Estimates for ideal, clean interfaces

At the ML-r2SCAN+rVV10 level, a hexagonal Zr5Si3(10-10)/cubic MgTe2(110) stack (remark: this method failed a lab check: work of separation) shows a work of separation of 2.36 J/m².

According to ML-r2SCAN+rVV10, a fcc Pd(110)/cubic AlAs(110) stack (remark: this method failed a lab check: work of separation) has a work of separation of 3.15 J/m².

At the ML-r2SCAN+rVV10 level, P-31c Ti3O(10-10) on Imma BaAg2(011) shows a work of separation of 1.69 J/m².

According to ML-r2SCAN+rVV10, a hexagonal NbSi2(0001)/hexagonal YCu5(10-10) stack has a work of separation of 3.23 J/m².

According to ML-r2SCAN+rVV10, Sb(0001) on top of NaTaO3(120) (remark: this method failed a lab check: a work of adhesion's change between two substrates) has a work of separation of 0.28 J/m².

At the ML-r2SCAN+rVV10 level, an anti-ThCr2Si2-type La2BiO2(101)/orthorhombic CoGe2(111) stack shows a work of separation of 1.34 J/m².

According to ML-r2SCAN+rVV10, P63/mmc Re(10-10) on Cmce Ga(001) has a work of separation of 3.51 J/m².

At the ML-r2SCAN+rVV10 level, a cubic LaMg2(111)/SnSe(100) [Pnma] stack (remark: this method failed a lab check: work of separation) shows a work of separation of 1.4 J/m².

According to ML-r2SCAN+rVV10, a tetragonal BaWO4(001)/tetragonal PrOCl(001) stack has a work of separation of 0.83 J/m².

At the ML-r2SCAN+rVV10 level, an orthorhombic NiGe(101)/orthorhombic Pd2B(010) stack shows a work of separation of 2.86 J/m².

At the ML-r2SCAN+rVV10 level, Fm-3m Au(110) on P-1 Ca2V2O7(001) (remark: this method failed a lab check: work of separation) shows a work of separation of 0.72 J/m².

At the ML-r2SCAN+rVV10 level, Fm-3m Ca(111) on P4/mmm MnPt(001) shows a work of separation of 2.82 J/m².

According to ML-r2SCAN+rVV10, a tetragonal CuAu(110)/cubic GaN(110) stack (remark: this method failed a lab check: work of separation) has a work of separation of 1.77 J/m².

According to ML-r2SCAN+rVV10, a C15 LuIr2(100)/CsCl-type PrHg(110) stack has a work of separation of 3.15 J/m².

According to ML-r2SCAN+rVV10, a cubic LaPt2(110)/cubic CeO2(110) stack (remark: this method failed a lab check: work of separation) has a work of separation of 2.33 J/m².

At the ML-r2SCAN+rVV10 level, a vacancy-ordered double perovskite Cs2ZrCl6(100)/chalcopyrite AgAlTe2(110) stack shows a work of separation of 0.17 J/m².

At the ML-r2SCAN+rVV10 level, Pnnm CrB4(101) on Pm-3m Pd3Sn(100) shows a work of separation of 3.56 J/m².

According to ML-r2SCAN+rVV10, an orthorhombic BaPd(010)/rhombohedral Ba2PCl(10-14) stack (remark: this method failed a lab check: work of separation) has a work of separation of 0.75 J/m².

At the ML-r2SCAN+rVV10 level, a hcp Tl(0001)/hexagonal HfB2(10-11) stack shows a work of separation of 1.56 J/m².

According to ML-r2SCAN+rVV10, a tetragonal TiSb2(110)/rhombohedral Ti5Al2C3(0001) stack has a work of separation of 3.15 J/m².

According to ML-r2SCAN+rVV10, a tetragonal SnO2(110)/cubic Li2S(110) stack has a work of separation of 0.88 J/m².

At the ML-r2SCAN+rVV10 level, an orthorhombic As2O5(100)/cubic TiPtGe(100) stack shows a work of separation of 2.95 J/m².

According to ML-r2SCAN+rVV10, a hexagonal Pt2B(10-10)/trigonal TiS2(0001) stack (remark: this method failed a lab check: work of separation) has a work of separation of 1.22 J/m².

At the ML-r2SCAN+rVV10 level, an α-BaCu2S2(101)/hexagonal CdS(10-10) stack shows a work of separation of 1.08 J/m².